Machine-learning estimates, not calculations

Within surrogate r2SCAN+rVV10, Cmcm YGe(001) on P63/mmc LiO(0001) (remark: this method failed a lab check: work of separation) is found to have a work of separation of 4.66 J/m².

monoclinic Lu₂WO₆(001) covered by fcc Cu(110) was studied in surrogate r2SCAN+rVV10 (remark: this method failed a lab check: work of separation), where its work of separation equals 1.55 J/m².

Ca(111) in contact with SrMoO₃(110) was studied in surrogate r2SCAN+rVV10 (remark: this method has passed no lab check, and failed one on pairs that react), where its work of separation equals 1.86 J/m².

Within surrogate r2SCAN+rVV10, tetragonal Mo₂B(211) covered by hexagonal Hf₅Ge₃(101̄0) is found to have a work of separation of 4.46 J/m².

Within surrogate r2SCAN+rVV10, orthorhombic PbZrO₃(001) covered by tetragonal Cu₂CdSiTe₄(001) is found to have a work of separation of 0.77 J/m².

Pnma CaTiO3(100) on P42/nmc Zn3P2(001) was studied in surrogate r2SCAN+rVV10, where its work of separation equals 0.75 J/m².

orthorhombic BaZnOS(010) covered by orthorhombic NbB(001) was studied in surrogate r2SCAN+rVV10 (remark: this method failed a lab check: work of separation), where its work of separation equals 1.05 J/m².

Within surrogate r2SCAN+rVV10, rutile IrO₂(101) covered by α2-Ti₃Al(101̄0) is found to have a work of separation of 6.26 J/m².

Within surrogate r2SCAN+rVV10, trigonal HfS₂(0001) covered by cubic HfRu(110) (remark: this method failed a lab check: work of separation) is found to have a work of separation of 1.72 J/m².

orthorhombic FeB(110) covered by trigonal IrGe₄(101̄0) was studied in surrogate r2SCAN+rVV10, where its work of separation equals 2.4 J/m².

Within surrogate r2SCAN+rVV10, hexagonal Be(0001) covered by hexagonal MnAs(101̄0) is found to have a work of separation of 1.83 J/m².

K(110) in contact with Nb₂C(011̄2) was studied in surrogate r2SCAN+rVV10 (remark: this method has passed no lab check, and failed one on pairs that react), where its work of separation equals 0.83 J/m².

Within surrogate r2SCAN+rVV10, cubic SrTiO₃(110) covered by cubic CsCl(110) is found to have a work of separation of 0.69 J/m².

Within surrogate r2SCAN+rVV10, hexagonal BeO(101̄0) covered by tetragonal BPO₄(100) is found to have a work of separation of 0.44 J/m².

orthorhombic YAlO₃(110) covered by cubic LaB₆(111) was studied in surrogate r2SCAN+rVV10 (remark: this method failed a lab check: work of separation), where its work of separation equals 1.13 J/m².

tetragonal SmSF(001) covered by cubic CdSe(100) was studied in surrogate r2SCAN+rVV10, where its work of separation equals 0.28 J/m².

orthorhombic PdSi(011) covered by AlB2-type YSi₂(101̄0) was studied in surrogate r2SCAN+rVV10, where its work of separation equals 1.85 J/m².

β-PbF₂(111) covered by hexagonal Nb₃Te₄(101̄0) was studied in surrogate r2SCAN+rVV10 (remark: this method failed a lab check: work of separation), where its work of separation equals 0.84 J/m².

Within surrogate r2SCAN+rVV10, C2/m Nb2Se(100) on P-3m1 Sm2O2S(0001) (remark: this method failed a lab check: work of separation) is found to have a work of separation of 1.52 J/m².

Within surrogate r2SCAN+rVV10, cubic BeS(110) covered by bcc Nb(100) (remark: this method failed a lab check: work of separation) is found to have a work of separation of 1.7 J/m².

Within surrogate r2SCAN+rVV10, tetragonal CoGa₃(001) covered by cubic LaSe(100) is found to have a work of separation of 1.89 J/m².

Within surrogate r2SCAN+rVV10, cubic Ge(111) covered by fcc Pd(111) (remark: this method failed a lab check: work of separation) is found to have a work of separation of 3.11 J/m².

Within surrogate r2SCAN+rVV10, bcc Nb(110) covered by C15 NdMg₂(100) is found to have a work of separation of 2.59 J/m².

β-TeO₃(0001) covered by orthorhombic FeP₂(010) was studied in surrogate r2SCAN+rVV10, where its work of separation equals 3.62 J/m².